Crystal & Symmetry & System & Method & Surface energy σ [J/m^2] \\
\hline
NbHf$_2$O$_2$N$_3$ & Cmcm, No. 63 & (010)-oriented surface & ML-DFT (r2SCAN) & 1.20 \\
C14H15NO & Pc & (010) surface & ML-r2SCAN+rVV10 & 0.11 \\
C$_8$H$_{10}$K$_2$N$_2$Ca & C2/c, No. 15 & (22-1)-oriented surface & ML-r2SCAN+rVV10 & 0.23 \\
AgRh$_2$Ca$_4$ & Fd-3m, No. 227 & (111)-oriented surface & ML-DFT (r2SCAN) & 0.73 \\
Zr$_2$YN & P6$_3$/mmc, No. 194 & (10-12)-oriented surface & ML-DFT (r2SCAN) & 1.56 \\
Dy$_2$MgS$_4$ & Fd-3m, No. 227 & (100)-oriented surface & ML-DFT (r2SCAN) & 0.70 \\
LaYCo4As6 & Pm-3m & (100) surface & ML-r2SCAN+rVV10 & 1.03 \\
GdOs$_2$CP & Cmcm, No. 63 & (112)-oriented surface & ML-DFT (r2SCAN) & 1.62 \\
Cu(BrO3)2 & P21 & (100) surface & ML-r2SCAN+U & 0.23 \\
UN & P-62m & (11-21) surface & ML-DFT (PBEsol) & 1.98 \\
KNd$_2$CuSe$_4$ & P2/m, No. 10 & (101)-oriented surface & ML-DFT (r2SCAN) & 0.41 \\
YPtAlO$_5$ & Pbam, No. 55 & (100)-oriented surface & ML-DFT (r2SCAN) & 1.66 \\